Estimated by a model fitted to DFT

Crystal; Space group; Case; Functional; Remark; Result
lanthanum aluminium oxide (LaAlO3); R-3c, no. 167; Pt interstitial migration, rhombohedral, +2 charge state; surrogate r2SCAN; -; migration barrier 2.37 eV
hafnium(IV) silicate (HfSiO4); I4_1/amd, no. 141; vacancy–Ag defect pair (V_Si–Ag_Hf); surrogate HSE06; -; pair binding energy (Ag_Hf³⁻ + V_Si⁰ ⇌ (Ag_Hf-V_Si)³⁻, energy cost of separating the pair) 0.78 eV
bixbyite diindium trioxide; -; W–Ti defect pair (W_In–Ti_In); ML-predicted HSE06; -; pair binding energy (Fermi energy at the conduction band edge, energy cost of separating the pair) -0.51 eV
gold (Au); Fm-3m, no. 225; vacancy-assisted diffusion of substitutional Mo on Au sites, fcc; ML-predicted r2SCAN; -; migration barrier 1.14 eV
silicon(IV) oxide (SiO2); P3_221, no. 154; Ge interstitial migration, α-quartz, +4 charge state; surrogate HSE06; -; migration barrier 0.68 eV
4H-carborundum; P6_3mc, no. 186; Cu–C defect pair (Cu_i–C_i); ML-HSE06; -; pair binding energy (C_i⁻ + Cu_i⁰ ⇌ (C_i-Cu_i)⁻, energy cost of separating the pair) 2.56 eV
monoclinic zirconium(IV) oxide; P2_1/c, no. 14; Te–Cl defect pair (Te_O–Cl_O); ML-predicted HSE06; -; pair binding energy (neutral defects, energy cost of separating the pair) 0.63 eV
elemental silicon-I; -; Cl–Zn defect pair (Cl_i–Zn_Si); ML-estimated HSE06; shallow levels aren't counted; E(+/0) - E_VBM 0.2 eV
beta-trisilicon tetranitride; -; vacancy–Hf defect pair (V_Si–Hf_Si); ML-predicted HSE06; -; pair binding energy (Hf_Si⁰ + V_Si³⁻ ⇌ (Hf_Si-V_Si)³⁻, energy cost of separating the pair) 1.29 eV
aluminum(III) oxide (Al2O3); C2/m, no. 12; S interstitial migration, θ-phase, +2 charge state; ML-HSE06; -; migration barrier 0.8 eV
C; Fd-3m; As on C's site next to interstitial Cl; ML-estimated HSE06; -; pair binding energy (Fermi energy at the conduction band edge, energy cost of separating the pair) 1.72 eV
bromellite (beryllium monoxide); -; Sr–Ga defect pair (Sr_Be–Ga_Be); surrogate HSE06; shallow levels aren't counted; E(-/3-) - E_VBM 8.78 eV